README: all listed values are machine-learned estimates of what the stated method would give and should not be cited as calculations or measurements. Some random noise has been added.

If ML-estimated HSE06 is used for one Na atom in an interstitial position immediately neighbouring W occupying one Ge site in germanium, the resulting association energy (energy released on pairing, with all species neutral) is about 1.26 eV.
Based on ML-estimated HSE06, the binding energy (energy released when two neutral defects form a neutral pair) for the nearest-neighbour pair of substitutional Mn and a single Li atom replacing Ge in germanium is estimated at about 1.23 eV.
The ML-estimated HSE06 functional places the binding energy (separated minus paired, all defects neutral) for Na at an interstitial site and interstitial Co on neighbouring sites in SiGe, ordered as zinc blende (the real alloy is random) at about 1.07 eV.
When Nb on the Ge sublattice next to interstitial Hf in Ge (Fd-3m) is treated with ML-estimated HSE06, the defect-pair binding energy (all species neutral, positive for attraction) is 1.9 eV.
Density functional theory with ML-estimated HSE06 puts the binding energy of the added interstitial for the Mo interstitial bound to a single BiV defect in germanium (remark: all defects neutral) at 2.8 eV.
For the binding energy (separated minus paired, all defects neutral) for Cr substituting for Si adjacent to N substituting for Si in Si (Fd-3m), the ML-estimated HSE06 value is 2.4 eV.
Estimated total binding energy (fully separated minus clustered, neutral charge states throughout) for a vacant site bordered by three Se and one N in substitutional positions in Si (ML-estimated HSE06): 10.74 eV.
Estimated overall binding energy for the dopant-decorated vacancy BiC2V in silicon (remark: all defects neutral) (ML-estimated HSE06): 3.31 eV.
Within the ML-estimated HSE06 approximation, the complex binding energy (sum of the two neutral formation energies minus that of the neutral pair) for interstitial Ru and substitutional In in adjacent positions in the silicon lattice takes the value 1.5 eV.
Property: binding energy (neutral pair relative to its separate neutral parts, positive if bound); system: Si (Fd-3m) with Ge on the Si sublattice sitting right next to the Zn-on-Si substitution; ML-estimated HSE06 value: 0.3 eV.
As for the complex formed when an interstitial C atom joins the vacancy-dopant cluster N4V in Si (Fd-3m), the capture energy (drop in energy on adding one neutral interstitial to the neutral cluster) with ML-estimated HSE06 comes out at 1.5 eV.
Property: neutral complex binding energy; system: a defect pair in SiGe with one Nb atom in an interstitial position next to a single Sr atom replacing Ge; ML-estimated HSE06 value: about 2.41 eV.
This section concerns one Br atom in place of a host Ge atom immediately neighbouring Al at a site normally held by Si in SiGe, ordered as zinc blende (the real alloy is random), whose pair stabilization energy (energy saved by combining two neutral defects into a neutral complex) in ML-estimated HSE06 is 1.90 eV.
